Crystal; Symmetry; System; Functional; Result
Ni6S2C; Fm-3m; (111) face; ML-RPBE; DFT (RPBE) adsorption energy for H* -0.36 eV
t-HfO2; -; (001) face; an ML model of the study of adsorption in HSE06+D4 (starting from r²SCAN's structures); energy change on hydrogen adsorption using the HSE06 hybrid functional with Grimme's D4 dispersion 1.03 eV
Ir2Be2Au; I4/mmm; (110) face; ML-RPBE; DFT (RPBE) adsorption energy for O* -0.12 eV
FrRbTaZn5Cl17; I-4; (101) face; an ML model of the study of adsorption in HSE06+D4 (starting from r²SCAN+rVV10's structures); CO adsorption energy (HSE06+D4) -0.43 eV
Na2Y5B8; P-3m1; (0001) face; an ML model of the study of adsorption in HSE06 (starting from r²SCAN's structures); HSE06 ΔE_ads(O) -1.63 eV
HoP5; P2_1/m; (100) face; an ML model of the study of adsorption in HSE06 (starting from r²SCAN's structures); HSE06 ΔE_ads(S) -0.47 eV
Y6RuAg5; Cmmm; (110) face; ML-RPBE; DFT (RPBE) adsorption energy for Cl* -2.62 eV
Ti2Te3; R-3c; (01-12) surface; ML-RPBE; DFT-RPBE CO adsorption energy -0.81 eV
LaRh8As2; C2/m; (310) face; ML-r2SCAN; DFT-r2SCAN adsorption energy of atomic sulfur -2.59 eV
CsPt3Ga4; P4/mmm; (103) face; ML-r2SCAN; DFT-r2SCAN adsorption energy of atomic hydrogen -0.21 eV
Sc9Ge; Cmmm; (010) face; ML-RPBE; DFT (RPBE) adsorption energy for N* -3.44 eV
TiNb2Te4; Cm; (001) surface; an ML model of the study of adsorption in HSE06 (starting from r²SCAN's structures); CO adsorption energy (HSE06) -1.26 eV
HfZnGe2; P4/nmm; (102) surface; an ML model of the study of adsorption in HSE06 (starting from r²SCAN+rVV10's structures); HSE06 ΔE_ads(S) -1.73 eV
Sm4Ge8Ir3Pd; P-1; (111) face; an ML model of the study of adsorption in HSE06+D4 (starting from r²SCAN's structures); energy change on hydrogen adsorption using the HSE06 hybrid functional with Grimme's D4 dispersion -0.55 eV
Ca2AgZn; Cmcm; (100) face; ML-r2SCAN; DFT-r2SCAN adsorption energy of atomic fluorine -3.02 eV
Cu15Si4-type Li15Ge4; -; (110) face; ML-r2SCAN; r2SCAN-calculated adsorption energy E_ads for NH3 -1.00 eV